Q: What does ML-r²SCAN give for Sr5Cr2N7 (P-1, #2)?
A: The κL (avg., isotopically pure, 300 K, r2SCAN-BTE) is 2.6 W m⁻¹ K⁻¹.

Task: estimate the ML-r²SCAN result for Y3Sc2Ga3O12 garnet (temperature: 300).
Answer: κL (avg., isotopically pure, 300 K, r2SCAN-BTE) 6 W m⁻¹ K⁻¹

Task: estimate the ML-r2SCAN+rVV10 result for PSe2F (Pnna, #52) (300 K).
Answer: isotopically pure lattice thermal conductivity 1.6 W m⁻¹ K⁻¹

Task: estimate the ML-r2SCAN+U result for Fe8NiPbSO15 (P63/mmc, #194) (300 K).
Answer: isotopically pure lattice thermal conductivity 2.6 W m⁻¹ K⁻¹

Q: What does ML-r2SCAN+rVV10 give for Li3Y2ScMnSe7 (P1, #1) (temperature: 300)?
A: The κL (avg., isotopically pure, 300 K, r2SCAN-BTE) is 1.9 W m⁻¹ K⁻¹.

Task: estimate the ML-r²SCAN result for CaAl2Cd2Te4Se2 (P212121) (at 300 K).
Answer: isotopically pure lattice thermal conductivity 0.7 W m⁻¹ K⁻¹

Q: What does ML-r2SCAN+U give for CoCr(BO3)2 (R-3, #148) (300 K)?
A: The isotopically pure lattice thermal conductivity is 49 W m⁻¹ K⁻¹.

Task: estimate the ML-r²SCAN result for Ra2NBr (R-3m, #166).
Answer: κL (avg., isotopically pure, 300 K, r2SCAN-BTE) 1.3 W m⁻¹ K⁻¹

Q: What does ML-r²SCAN give for BaSrSiO4 (P21/m, #11) (300 K)?
A: The isotopically pure lattice thermal conductivity is 1.3 W m⁻¹ K⁻¹.

Task: estimate the ML-r2SCAN+U result for Yb4ZrNi2RuO12 (Cmc21) (at 300 K).
Answer: isotopically pure lattice thermal conductivity 4 W m⁻¹ K⁻¹

Q: What does ML-r²SCAN give for AgBeTeO6 (C2/c, #15) (300 K)?
A: The isotopically pure lattice thermal conductivity is 10 W m⁻¹ K⁻¹.

Q: What does ML-r2SCAN+rVV10 give for V2O5 (C2/m) (at 300 K)?
A: The isotopically pure lattice thermal conductivity is 7 W m⁻¹ K⁻¹.

Q: What does ML-r2SCAN+rVV10 give for PdAsS2 (P4/n) (temperature: 300)?
A: The κL (avg., isotopically pure, 300 K, r2SCAN-BTE) is 6 W m⁻¹ K⁻¹.

Task: estimate the ML-r²SCAN result for NaGdF4 (I41/amd, #141) (300 K).
Answer: isotopically pure lattice thermal conductivity 2.7 W m⁻¹ K⁻¹

Q: What does ML-r²SCAN give for LuK2O4 (C2/c, #15) (300 K)?
A: The isotopically pure lattice thermal conductivity is 2.6 W m⁻¹ K⁻¹.

Task: estimate the ML-r2SCAN+rVV10 result for NaVMo2S6 (Pnnn, #48) (temperature: 300).
Answer: κL (avg., isotopically pure, 300 K, r2SCAN-BTE) 6 W m⁻¹ K⁻¹

Task: estimate the ML-r²SCAN result for PbMg15Nb32O96 (C2, #5) (300 K).
Answer: isotopically pure lattice thermal conductivity 2.8 W m⁻¹ K⁻¹

Task: estimate the ML-r2SCAN+rVV10 result for Ag2SnCl6 (Fm-3m, #225) (300 K).
Answer: isotopically pure lattice thermal conductivity 0.5 W m⁻¹ K⁻¹

Task: estimate the ML-r2SCAN+U result for Zn3V4(PO4)6 (P-1) (at 300 K).
Answer: isotopically pure lattice thermal conductivity 3.0 W m⁻¹ K⁻¹

Q: What does ML-r²SCAN give for NaB12CP (Ima2) (at 300 K)?
A: The isotopically pure lattice thermal conductivity is 31 W m⁻¹ K⁻¹.

Q: What does ML-r²SCAN give for MgSiAg2Se2S2 (Pc, #7)?
A: The κL (avg., isotopically pure, 300 K, r2SCAN-BTE) is 0.5 W m⁻¹ K⁻¹.

Q: What does ML-r²SCAN give for Cu3GaAl2Se6 (C2, #5) (300 K)?
A: The isotopically pure lattice thermal conductivity is 6 W m⁻¹ K⁻¹.

Task: estimate the ML-r²SCAN result for Sr2CaUN4 (I4/m, #87) (300 K).
Answer: isotopically pure lattice thermal conductivity 6 W m⁻¹ K⁻¹

Task: estimate the ML-r²SCAN result for LaAlF6 (R-3m).
Answer: κL (avg., isotopically pure, 300 K, r2SCAN-BTE) 3.0 W m⁻¹ K⁻¹

Q: What does ML-r²SCAN give for SnOS (P-3)?
A: The κL (avg., isotopically pure, 300 K, r2SCAN-BTE) is 9 W m⁻¹ K⁻¹.

Task: estimate the ML-r²SCAN result for Mg3(PO4)2 (P21/c, #14).
Answer: κL (avg., isotopically pure, 300 K, r2SCAN-BTE) 8 W m⁻¹ K⁻¹

Q: What does ML-r2SCAN+rVV10 give for FeGeS2 (Pnma, #62) (300 K)?
A: The isotopically pure lattice thermal conductivity is 4 W m⁻¹ K⁻¹.

Q: What does ML-r²SCAN give for CuInSeS (Pmm2, #25) (temperature: 300)?
A: The κL (avg., isotopically pure, 300 K, r2SCAN-BTE) is 8 W m⁻¹ K⁻¹.

Task: estimate the ML-r2SCAN+rVV10 result for In2Fe2Cu4GeS9 (P-1, #2) (300 K).
Answer: isotopically pure lattice thermal conductivity 3 W m⁻¹ K⁻¹

Task: estimate the ML-r²SCAN result for Sr3MoO6 (R-3) (at 300 K).
Answer: isotopically pure lattice thermal conductivity 5 W m⁻¹ K⁻¹

Q: What does ML-r²SCAN give for HgScGaS4 (Imma, #74) (300 K)?
A: The isotopically pure lattice thermal conductivity is 1.9 W m⁻¹ K⁻¹.

Q: What does ML-r²SCAN give for CaMgPO3N (Pnma)?
A: The κL (avg., isotopically pure, 300 K, r2SCAN-BTE) is 3 W m⁻¹ K⁻¹.